compound, symmetry, case, method, remark, result
VCuB4, Cmmm, -, ML-r2SCAN, -, estimated band gap 0.00 eV
MnSiBi2SO5, I4/mmm, -, ML-r2SCAN, -, bulk modulus 94 GPa
C4H7KO6, Cc, interstitial C, ML-HSE06, further charges may be stable, transition level above valence band (+1/0) 2.92 eV
amorphous (HfO₂)₀.₈₅₆(SnO₂)₀.₁₁₃(Sc₂O₃)₀.₀₃₁, -, -, ML-r2SCAN+rVV10, a learned potential made the glass, formation energy -3.51 eV/atom
Ta3Bi on amorphous HfSiO4 with 7 O/nm² between them, -, -, ML-r2SCAN, a learned potential made the glass, unrelaxed work of separation 1.31 J/m²
EuSi₂/AlGaAs₂ (001) metal-semiconductor junction, -, -, ML-r2SCAN with HSE06 band edges, this method failed a lab check, electron barrier 0.80 eV
hexagonal Sc₆Zn₂CdSe₁₂, P6̄m2, -, ML-r2SCAN, -, bulk modulus 62 GPa
α-In₂Se₃ monolayer (octahedral In down)/Mg (0001), -, -, ML-r2SCAN+rVV10, -, unrelaxed work of separation 3.43 J/m²
cubic ZnGa₂Si₃Ag₃, Pn3̄, -, ML-r2SCAN, -, plasma frequency 4.43 eV
amorphous Zn76S18W6 oxide, -, -, ML-r2SCAN+rVV10, a learned potential made the glass, Young's modulus 72 GPa
trigonal Y₂Hf₃Sc₄, P3̄1c, -, ML-r2SCAN, -, mean linear thermal expansion at 300 K 9.0 ppm/K
arsenene monolayer/Ca₂N, -, -, ML-r2SCAN+rVV10, -, unrelaxed work of separation 1.72 J/m²
hexagonal Ca₂Al₃Cu₁₃Rh₅, P6̄m2, -, ML-r2SCAN, -, formation energy -0.25 eV per atom
VPd₃/3C-SiC (110) metal-semiconductor junction, -, -, ML-r2SCAN, -, interface energy 1.47 J/m²
Ni₃Ge/InAs (100) metal-semiconductor junction, -, -, ML-r2SCAN with HSE06 band edges, this method failed a lab check, electron barrier -0.31 eV
tetragonal AgAlTe₂, I4̄2d, -, ML-r2SCAN+rVV10, without LO-TO splitting, highest zone-center phonon 318 cm⁻¹
In7GaAs6P2, P-43m, -, ML-r2SCAN, -, static dielectric constant 15.2
γ-Ir₂Zn₁₁, -, "one iridium and one zinc atom with their lattice sites swapped, charge: 0", ML-r2SCAN, -, energy to exchange two nearby atoms 0.17 eV
MgSi10C10, P-43m, (111) surface, ML-r2SCAN, -, surface energy 3.22 J/m²
Ni (100) (Fm3̄m)/Ba₂HfS₄ (001) (I4/mmm), -, -, ML-r2SCAN+rVV10, this method failed a lab check, work of separation 1.55 J/m²
SmAl2C2, P-3m1, (0001) surface, ML-r2SCAN, -, work function 3.17 eV
orthorhombic BiCsS₂, Pnma, temperature: 300, ML-r2SCAN+rVV10, -, mean lattice thermal conductivity with one isotope of each element at 300 K by the Boltzmann equation in r2SCAN 0.72 W/(m K)
rhombohedral Hf₃C, R3̄m, -, ML-r2SCAN, -, bulk modulus 136 GPa
hexagonal MgTe, P6₃/mmc, Br_Te, ML-r2SCAN+rVV10 with HSE06 band edges, further charges may be stable, transition level above valence band (+1/0) 1.51 eV